Surrogate-model predictions

Task: estimate the estimated r²SCAN+rVV10 result for Ti3SiC2(0001) (P6_3/mmc) deposited on ZrO2(100) (Pca2_1) (remark: this method failed a lab check: work of separation).
Answer: ideal work of separation (W_sep) 3.24 J/m²

Task: estimate the estimated r²SCAN+rVV10 result for MgAg(111) (Pm-3m) deposited on CdBr2(0001) (P6_3mc) [4H polytype] (remark: this method failed a lab check: work of separation).
Answer: ideal work of separation (W_sep) 0.33 J/m²